Approximate values: calculated results with some random noise added.

The approximate HSE06 data give the transition level above valence band (0/-1) for the complex formed by a Si-on-Hf substitution and a W-on-Hf substitution in monoclinic hafnium oxide as 5.2 eV.
For AlGaN2(0001) contacted by RhTe2 (remark: this method failed its lab check), the electron barrier expected from approximate r2SCAN with HSE06 band edges is 1.15 eV.
The short answer is that the approximate HSE06 binding energy (positive if they attract) (between neutral defects) for the complex formed by a F-on-O substitution and a Mg-on-Ti substitution in anatase titanium dioxide (I4_1/amd) is about 3.17 eV.
Within approximate HSE06+SOC, the segregation energy from the bulk for sample 9 of Si0.5Ge0.5 contacted by amorphous Ti0.50(Si,Ge)0.50 with the Si atom at site 1 of plane 3 (adjacent to 2 Ge and 2 Si) replaced by P comes to about -0.12 eV.
The binding energy (positive if they attract) (Al_Si(-1) + S_O(+1) → Al_Si–S_O(0)) that approximate HSE06 assigns to the complex formed by an Al-on-Si substitution and a S-on-O substitution in α-quartz silica is 2.09 eV.
Checked the approximate HSE06 migration barrier (in all three dimensions) for Ge-vacancy-assisted migration of Ge-site C in diamond-cubic germanium (q=-2) and got about 3.00 eV.
For Al0.25Ga0.75N on (0001) GaN with Sb substitution for N at the interface (sheet concentration of 2.85×10¹⁴ atoms/cm²), the energy relative to the main interface site (in place of N, in the second atomic layer of GaN) at the approximate r²SCAN level of theory is about -0.02 eV.
With the approximate HSE06+SOC functional, the electron barrier from the first layer into the second for an In0.0625Al0.6875Ga0.25N/AlxGa1−xN (x = 0.0625) heterostructure, pseudomorphic on GaN(0001) works out to about -0.4 eV.
For Br migration by the interstitial mechanism in SiO2 (P3221, α-quartz, charge +1), the upper bound on the migration barrier (in all three dimensions) at the approximate r²SCAN level of theory is about 2.3 eV.
